# ML estimates for possibly hypothetical materials (not calculations)

ML-r2SCAN+rVV10 with HSE06 band edges run on Fe(110)–1L GeSe interface (remark: this method failed a lab check) finished: electron injection barrier = 1.00 eV
ML-r2SCAN+rVV10 with HSE06 band edges run on ZrC(100)–1L SnO interface (remark: this method failed a lab check) finished: electron injection barrier = 1.81 eV
ML-r2SCAN+rVV10 with HSE06 band edges run on Tl(10-10)–1L arsenene interface (remark: this method failed a lab check) finished: electron injection barrier = 0.52 eV
ML-r2SCAN+rVV10 with HSE06 band edges run on TaSe2–1L α-In2Se3 (octahedral In down) interface (remark: this method failed a lab check) finished: electron injection barrier = 0.25 eV
ML-r2SCAN+rVV10 with HSE06 band edges run on PtTe–1L MoSi2N4 interface (remark: this method failed a lab check) finished: electron injection barrier = 1.08 eV
ML-r2SCAN+rVV10 with HSE06 band edges run on monolayer MoSSe (S side down) on ZrSiTe (remark: this method failed a lab check) finished: electron injection barrier = 0.63 eV
ML-r2SCAN+rVV10 with HSE06 band edges run on Td-MoTe2–1L SnO interface (remark: this method failed a lab check) finished: electron injection barrier = 2.51 eV
ML-r2SCAN+rVV10 with HSE06 band edges run on NbS2–1L SnS interface (remark: this method failed a lab check) finished: electron injection barrier = 1.88 eV
ML-r2SCAN+rVV10 with HSE06 band edges run on Pb(111)–1L MoSi2N4 interface (remark: this method failed a lab check) finished: electron injection barrier = 0.11 eV
ML-r2SCAN+rVV10 with HSE06 band edges run on Os(10-10)–1L GaS interface (remark: this method failed a lab check) finished: electron injection barrier = 0.90 eV
ML-r2SCAN+rVV10 with HSE06 band edges run on monolayer GeSe on Rh(111) (remark: this method failed a lab check) finished: electron injection barrier = 0.79 eV
ML-r2SCAN+rVV10 with HSE06 band edges run on monolayer PtS2 on CoSi2(111) (remark: this method failed a lab check) finished: electron injection barrier = 1.02 eV
ML-r2SCAN+rVV10 with HSE06 band edges run on monolayer ZrNCl on TiC(100) (remark: this method failed a lab check) finished: electron injection barrier = 0.20 eV
ML-r2SCAN+rVV10 with HSE06 band edges run on NiAl(110)–1L PdSe2 interface (remark: this method failed a lab check) finished: electron injection barrier = 1.02 eV
ML-r2SCAN+rVV10 with HSE06 band edges run on Pt(100)–1L SnSe interface (remark: this method failed a lab check) finished: electron injection barrier = 0.67 eV
ML-r2SCAN+rVV10 with HSE06 band edges run on Co(10-10)–1L GaS interface (remark: this method failed a lab check) finished: electron injection barrier = 0.66 eV